compound	space group	method	heat of formation [eV/atom]
Ge2Mn2RhS8	P-62m, No. 189	ML-DFT (r2SCAN)	-0.58